Estimated by a model fitted to DFT

ML-r²SCAN+rVV10 predicts that monoclinic ZnWO4 (110) with a cubic KCl (100) overlayer has a separation work of 0.55 J m⁻².

ML-r²SCAN+rVV10 predicts that Pnma Sr3GeO(100) on R-3c Ba3W2O9(01-12) has a separation work of 0.84 J m⁻².

ML-r²SCAN+rVV10 predicts that B27-TiB (001) with a fcc Au (110) overlayer has a separation work of 3.55 J m⁻².

ML-r²SCAN+rVV10 gives BaO-ended BaZrO3 (001) with a RuAl (110) overlayer (remark: this method failed a lab check: a work of adhesion's change between two substrates) an ideal work of separation (W_sep) of 0.98 J m⁻².